In place of calculations or measurements, all entries below give a machine-learned model's estimate of what the named method would yield. Some random noise has been added.

The ML-predicted r2SCAN+rVV10 prediction for the relaxed interfacial work of separation of the Ir(111)/antifluorite-type Na2O(111) interface after the addition of N at a dose of 1.9e14 cm^-2 (remark: this method failed a lab check: a work of adhesion's change between two substrates) is about 0.8 J/m2.
If ML-predicted r2SCAN is used for the Tl(0001)/rock salt-type TiC(001) stack with a sheet density of 1.1e15 N atoms per cm² between the layers (remark: not checked against measurements), the resulting impurity-modified work of separation is about 0.5 J/m2.
The table lists the ML-predicted r2SCAN work of separation (relaxed, with the impurity staying on whichever surface gives the lower energy) for zircon-type HfSiO4(100) covered first with B impurities at 8.9e14 cm⁻² and then with Au(001) (remark: not checked against measurements) as 0.8 J/m2.
The interfacial work of separation that ML-predicted r2SCAN assigns to N-ended Ta2N(11-21) (ε-Fe2N structure) coated with Ca(111), with O impurities at 6.9e14 cm⁻² at the boundary (remark: not checked against measurements) is 1.4 J/m2.
This section concerns Ba(110) on MgSiN2(100) (β-NaFeO2 structure) with 1.17 ML of B trapped beneath the film (remark: not checked against measurements), whose work of separation (relaxed separated slabs minus the joined interface, per unit area, with the impurity on its preferred side) in ML-predicted r2SCAN is 1.6 J/m2.
ML-predicted r2SCAN+rVV10 predicts the relaxed work of separation (impurity left on the energetically preferred surface) for Cu(111) bonded to N-ended TaN(10-12) (tungsten carbide structure) with a sheet density of 7.8e14 N atoms per cm² in between (remark: this method has passed no lab check, and failed one on pairs that react) to be 0.9 J/m2.
The work of separation obtained with ML-predicted r2SCAN+rVV10 for the W(110)/V-ended A15-type V3Si(001) junction incorporating N at a coverage of 0.50 ML (remark: this method has passed no lab check, and failed one on pairs that react) is 4.2 J/m².
ML-predicted r2SCAN+rVV10 | Ru(0001) on rutile-type RuO2(110) with 10.2 atoms/nm² of Cr trapped beneath the film (remark: this method has passed no lab check, and failed one on pairs that react) | relaxed work of separation | 3.78 J/m²
Evaluating the work of separation (relaxed separated slabs minus the joined interface, per unit area, with the impurity on its preferred side) for a layer of Tl(0001) on a substrate of SnO2-ended cubic perovskite-type BaSnO3(001) with O impurities at 5.9e14 cm⁻² sandwiched between them (remark: not checked against measurements) with ML-predicted r2SCAN gives 0.52 J/m2.
The short answer is that the ML-predicted r2SCAN+rVV10 work of separation for the Pt(111)/β-gallia-type Ga2O3(100) stack with Mn at 0.19 monolayer coverage between the layers (remark: this method failed a lab check: a work of adhesion's change between two substrates) is about 1.49 J/m².
If you need the relaxed work of adhesion for an overlayer of Co(0001) on tetragonal zirconia-type HfO2(001) with 3.1 atoms/nm² of Cl at the buried interface (remark: not checked against measurements), ML-predicted r2SCAN gives 0.1 J/m2.
The relaxed film-substrate work of separation obtained with ML-predicted r2SCAN+rVV10 for a film of Cu(111) on Ta-ended TaN(0001) (tungsten carbide structure) with a sheet density of 1.3e15 H atoms per cm² at the interface (remark: this method has passed no lab check, and failed one on pairs that react) is 1.7 J/m².
In ML-predicted r2SCAN, the relaxed work of adhesion associated with a layer of TiN(001) on a substrate of rutile-type TiO2(100) with 9.9 B atoms per square nanometre sandwiched between them (remark: not checked against measurements) is 0.7 J/m².
In ML-predicted r2SCAN, the work of separation associated with Sb(0001) on LaOBr(001) (matlockite structure) with H at a dose of 1.2e15 cm^-2 between them (remark: not checked against measurements) is 0.1 J/m2.
For Fe(110) on SrF2(111) (fluorite structure) with 4.6e14 atoms/cm² of B trapped beneath the film (remark: not checked against measurements), the relaxed interfacial work of separation expected from ML-predicted r2SCAN is about 0.3 J/m2.
